Task: estimate the ML-r²SCAN+U, with HSE06's ε∞ result for UCaO4 (Pmn21, #31).
Answer: static k value 16.5

Task: estimate the ML-r²SCAN result for amorphous Sb32As17Se51 (remark: a learned potential made the glass).
Answer: zero-frequency dielectric constant 23.5